Predictions of a model fitted to DFT for possibly hypothetical materials (not calculations).

1. CaPt4Al3 [No. 51]: ML-r²SCAN width of hyperbolic range 0.000 eV
2. WMo2Rh [No. 88]: ML-r²SCAN Debye temperature 404 K